Estimates, from a fitted model

compound | ML-estimated static dielectric constant
SeWO5: 18
Ca2MgTeSe6: 13
Rb6Mg5Ni2O10: 9
Ru3O8 (C222): 22
BaTi(SiS3)3: 12
Ba1.2Ca0.8YTaCe0.016O6.032: 31
NaMnI2Br: 7.6
YOsSiO7: 10
TbFeS3: 21
Sr2SmNbO6: 30
C5NaS7Sb: 9
ScBr3 (R-3): 7.4
Li4Mg3Ti2S9: 30
Na2Cs4Pt3N12O24 (P21/c): 5.7
Sr6Ca3Hg2B6S20: 11
RbTaSiO5: 22
Mg(ZnAs)2: 24
Sr0.9Mn0.1O: 15
KNa3SnO4: 7.5
Hf2.8Ir0.2SnO8: 20
Ta0.06Ba2Nb0.94Mo0.02InO6.06: 31
TiDyPO6: 16
Ag3MoBrO4: 9
ZnH4N1.99As0.01O8: 5.4
BiO(NO3): 21
CsZnF3: 8
Ba3Ta2Cu0.8Ni0.2O9: 27
Al0.9In0.1N: 10
Ba5NbP3O15: 11
Tl2CaV4O12: 14
Ba2Ce0.018DyNb0.9As0.1O6.04: 36
EuLaO3: 24